# Learned estimates of DFT results for materials that may not exist (not first-principles results)

When vanadium on the Sb site in cubic Na3SbO3 (space group I-43m, cubic) is calculated with ML-r2SCAN with HSE06 band edges (remark: further charges may be stable), the transition level below conduction band (0/-1) is 0.66 eV.

When Ba3NiSb2O9 (space group P63mc) is calculated with ML-r2SCAN+U, the largest spin moment within a sphere is 1.73 μB.

When cubic ZrAu3 (space group Pm-3m, cubic) is calculated with ML-r2SCAN, the cohesive energy is 4.41 eV/atom.

When Rb4ZnO3 (space group Cc) is calculated with ML-r2SCAN shifted to the HSE06 gap, the onset of direct absorption at 10 per μm is 3.91 eV.

When monoclinic Be3MnSe4 (space group P2, monoclinic) is calculated with ML-r2SCAN+rVV10, the log moment slope with log volume is 0.17.

When orthorhombic Y4TiSn2O9F6 (space group Cmcm, orthorhombic) is calculated with ML-r2SCAN shifted to the HSE06 gap, the onset of direct absorption at 10 per μm is 5.61 eV.

We ran ML-r2SCAN+rVV10 on Fm-3m KI(100) on P4/nmm LaOF(001) and found that its interface dipole is -1.16 eV.

We ran ML-HSE06 on monoclinic SrPb3O4 (space group P2/c, monoclinic) and found that its estimated least direct gap is 2.79 eV.